Values estimated by a neural network (not calculations)

With ML-r2SCAN meta-GGA, we obtain for Y2CuIn (P4/mmm) a free-carrier plasma frequency of 3.84 eV. With ML-r2SCAN+rVV10, we obtain for Sr2SbI (R-3m) a hole effective mass of 1.26 m₀. With ML-r2SCAN meta-GGA, we obtain for Cr2Co3Ni (P4/mmm) a predicted VBM–CBM gap of 0.00 eV. Calculations on the (110) surface of NiIrSb4 (P2/m) with an ML model of the study of adsorption in HSE06+D4 (starting from r2SCAN's structures) yield a F adsorption energy (HSE06+D4) of -0.14 eV. With ML-r2SCAN with HSE06 band edges, we obtain for a native Sc interstitial in Sc3IrO6 (P-43m) (remark: further charges may be stable) a (0/+) thermodynamic transition level above the valence band edge of 1.82 eV. With ML-r2SCAN with HSE06 band edges, we obtain for Tm on GaN(0001) (remark: this method failed a lab check; 4f levels left out) a Schottky barrier height for electrons of 1.18 eV. With ML-r2SCAN+rVV10 with HSE06 band edges, we obtain for a Sb-on-Te substitution in Ag2HgTiTe3S (Cm) (remark: further charges may be stable) a (-/0) thermodynamic transition level above the valence band edge of 0.19 eV. With ML-r2SCAN meta-GGA, we obtain for MgSi5 (P31m) a rigidity modulus of 49 GPa. With ML-r2SCAN+rVV10, we obtain for amorphous Zr42Al30Hf28 oxynitride with 17% N (remark: a learned potential made the glass) a volumetric mass density of 6.26 g/cm³. Calculations on ZrV2Ru4As4 (Pm) with ML-HSE06 hybrid DFT yield a predicted VBM–CBM gap of 0.00 eV. With an ML model of the study of adsorption in HSE06+D4 (starting from r2SCAN's structures), we obtain for the (111) surface of Sr2IrB10 (Pbam) a N adsorption energy (HSE06+D4) of -1.21 eV. Calculations on SrMo2O5 (R3m) with ML-r2SCAN meta-GGA yield a formation energy of -2.38 eV atom⁻¹. With ML-r2SCAN with HSE06's shift, we obtain for Hf33.53La0.68O61.18N4.6 glass (remark: a learned potential made the glass; this method failed a lab check) a predicted Tauc optical gap of 4.53 eV. With ML-r2SCAN+rVV10, we obtain for the 1L PtS2/1T-TaS2 interface an unrelaxed work of separation W_sep of 0.28 J/m^2. Calculations on the Mg0.125Zn0.875O/Mg0.3125Cd0.1875Zn0.5O interface, pseudomorphic on Mg0.375Zn0.625O(0001) with ML-HSE06 + spin-orbit coupling (remark: this method failed a lab check) yield a VBM of Mg0.125Zn0.875O relative to Mg0.3125Cd0.1875Zn0.5O of 0.15 eV. With ML-r2SCAN+rVV10 with HSE06 band edges, we obtain for Tl(0001)/K-terminated KMgF3(001) a Schottky barrier height for electrons of 4.58 eV. With ML-r2SCAN+D3, we obtain for germanium-silicon-antimony-tellurium-selenium glass (20 at.% Ge, 7 at.% Si, 12 at.% Sb, 43 at.% Te and 18 at.% Se) (remark: a learned potential made the glass) a formation energy of -0.04 eV atom⁻¹. Calculations on Ti3Hf on top of HfSiO4 with ML-r2SCAN meta-GGA (remark: a learned potential made the glass) yield an unrelaxed work of separation of 3.27 J/m^2. Calculations on a single tin impurity atom in β-tungsten with ML-r2SCAN meta-GGA yield an impurity solution energy relative to its pure element of 1.64 eV. With ML-r2SCAN meta-GGA, we obtain for largely disordered TiBe on top of HfO2 (remark: a learned potential made the glass; this method failed a lab check) an effective work function of 3.66 eV. Calculations on fcc Ag(100)/cubic Sc2O3(110) with ML-r2SCAN+rVV10 with HSE06 band edges (remark: this method failed a lab check) yield a Schottky barrier height for electrons of 2.38 eV. Calculations on the (100) surface of Ba11Ca4YbO16 (I4/mmm) with ML-r2SCAN meta-GGA yield an E_surf of 0.42 J/m^2. With ML-r2SCAN meta-GGA, we obtain for La2Zn6CrGa2Cu16 (P-43m) a free-carrier plasma frequency of 3.26 eV. Calculations on Cs2CaMgSc2Se4S2 (P21/c) with ML-r2SCAN+rVV10 yield a compression modulus of 41.6 GPa. With ML-r2SCAN meta-GGA, we obtain for Sr2Cu3Au (Fmmm) a rigidity modulus of 23.3 GPa. Calculations on bismuth chromite (Ima2) with ML-r2SCAN+U yield a rigidity modulus of 72 GPa. Calculations on the (001) surface of potassium dithioferrate (Immm) (from the bulk band edges) with ML-HSE06 hybrid DFT yield an IP of 4.85 eV. With ML-r2SCAN with HSE06's shift, we obtain for Hf28.2Zr7.5O50.2N14.1 glass (remark: a learned potential made the glass; this method failed a lab check) a predicted Tauc optical gap of 3.75 eV. Calculations on the 1L antimonene/Sn(100) interface with ML-r2SCAN+rVV10 yield an unrelaxed work of separation W_sep of 0.44 J/m^2. With ML-r2SCAN meta-GGA, we obtain for the (10-17) surface of Bi2CdS4 (R-3m) an E_surf of 0.32 J/m^2. Calculations on Co(0001)/SrF2(111) with ML-r2SCAN+rVV10 with HSE06 band edges yield a Schottky barrier height for electrons of 3.45 eV. Calculations on CaZr2Al6O14 (Cm) with ML-r2SCAN meta-GGA yield a high-frequency dielectric constant ε∞ (r2SCAN) of 3.36.